Estimates, from a fitted model

Columns: ML-estimated bulk modulus [GPa]; ML-estimated total thermal conductivity [W/(m K)]
RbTlSe2O8 25.7, 1.7
RuSOF8 12.7, 1.3
Ca3MgNb2Te9 32.3, 0.74
Ni2Mo3C0.76Br0.24 286, 10
BiSF 47.4, 1.3
Sr0.05Yb0.95As 82, 2.2
Ca0.99Sr0.01CO3 70, 2.0
BaZn3Ti4O12 161, 2.1
Re0.75Cr0.25Si2 (P6222) 213, 12
Rb2CaC2O6 45.4, 1.6
Sm3YIn3Ga6 69, 17
ZrNbAlC 162, 27
Rb2PtS4N4 15.7, 1.6
V5Pd3 190, 20
Ga4Sb3P 65, 7.9
Ni4B5 243, 32
Sb1.9As0.1 (P63/mmc) 40.5, 13
Y0.95Tm0.05Fe4P12 (Im-3) 151, 8
As(NO2)3 12.8, 2.2
BaLa6 21.4, 7.6
TbZnGa 76, 20
Al3Sc0.83Y0.17 87, 61
Cs3CrN3C3S4 16.5, 0.9
B6CoTeO12 88, 3.7